These notes report only estimates from a machine-learned model of what the named methods would give, not calculations or measurements. Some random noise has been added.

Turning to the nearest-neighbour configuration of interstitial Pt and a single Cr interstitial in Si2N2O, the estimated HSE06 neutral-pair binding energy (positive when the pair is more stable than its separate neutral parts) amounts to 2.0 eV.
The segregation energy (dopant energy at the best interface site minus that inside the semiconductor) that estimated r2SCAN assigns to the Zn_i defect in the interfacial region of Mo3Ge/Ge(001) (remark: an idealized interface) is -2.3 eV.
Method: estimated HSE06; property: binding energy (cost of moving the two defects far apart, all species neutral); structure: a pair of adjacent defects in InGaAs2 (P-4m2) comprising one Te atom in place of a host As atom and Sc on the Ga sublattice; value: 0.6 eV.
Based on estimated r2SCAN, the segregation energy (best interface site versus semiconductor bulk, negative values favour pile-up) for an extra S atom between lattice sites in the interfacial region of ZrGe2/SiGe(110) (remark: an idealized interface) is estimated at -2.6 eV.
